Machine-learning estimates, not calculations

* HfSiO4 (space group I41/amd), Re substituting for Si directly beside the Ti-on-Si substitution: ML-estimated HSE06 Fermi-level-dependent binding energy at mid-gap 0.16 eV
* CdTe, N on interstitial sites in the +1 charge state, zinc-blende: ML-r2SCAN kinetic barrier to long-range diffusion 0.86 eV
* 4H-SiC (space group P63mc), As on C's site next to B on C's site: ML-predicted HSE06 (remark: shallow levels aren't counted) distance of the +1/0 level below the conduction band 2.7 eV
* wurtzite AlN (space group P63mc), 1NN complex of the Co interstitial with Fe occupying one Al site: surrogate HSE06 energy gain upon Fe_Al(-1) + Co_i(-1) → Fe_Al–Co_i(-2) 0.6 eV
* rock-salt MgO, one S atom in place of a host O atom immediately neighbouring the Lu-on-Mg substitution: ML-predicted HSE06 complex binding energy for total charge +2 -0.42 eV
* monoclinic ZrO2 (space group P21/c), one Cu atom in an interstitial position paired with a single Si atom replacing Zr at nearest-neighbour distance: surrogate HSE06 (remark: shallow levels aren't counted) (+2/+1) level measured from the valence band maximum 2.5 eV
* polar orthorhombic HfO2 (space group Pca21), complex of Br in place of one O atom and Sr at a Hf site: surrogate HSE06 binding energy for E_F pinned at mid-gap 0.8 eV
* InGaZnO4 (space group P2/m), Zn interstitial immediately neighbouring a single La atom replacing Ga, an ordered alloy: ML-estimated HSE06 (remark: shallow levels aren't counted) transition level above valence band (+2/0) 2.97 eV
* rutile GeO2 (space group P4_2/mnm), arsenic at the germanium position next to vanadium at an interstitial site: surrogate hybrid DFT (HSE06) (remark: shallow levels aren't counted) acceptor level (0/-1) above Ev 3.6 eV
* zinc-blende GaP, Be_Ga-F_i pair: ML-estimated HSE06 binding energy associated with Be_Ga(-1) + F_i(-1) → Be_Ga–F_i(-2) -0.34 eV
* bixbyite In2O3, La on the In site next to Mo in place of one In atom: ML-predicted HSE06 binding energy (positive if they attract) (between neutral defects) 0.15 eV
* Hf0.5Zr0.5O2 in hafnia's polar orthorhombic form, with Hf and Zr in alternate (001) planes, P on Hf's site next to Zn on Zr's site: ML-HSE06 binding energy of the -5 complex -0.3 eV